Estimates for ideal, clean interfaces

With estimated r²SCAN+rVV10, we obtain for cubic BP (110) deposited on cubic LaN (100) a W$_{sep}$ of 0.88 J m-2.

Calculations on P63/mmc Ru(10-11) on Pm-3m HoTl(110) with estimated r²SCAN+rVV10 yield a W$_{sep}$ of 3.73 J m-2.

With estimated r²SCAN+rVV10, we obtain for tetragonal LiOH (001) deposited on rhombohedral RbHoS$_2$ (11$\bar{2}$0) a W$_{sep}$ of 0.38 J m-2.

Calculations on cubic Ba$_3$SnO (100) deposited on rock-salt NiO (100) with estimated r²SCAN+rVV10 (remark: this method failed a lab check: work of separation) yield a W$_{sep}$ of 0.83 J m-2.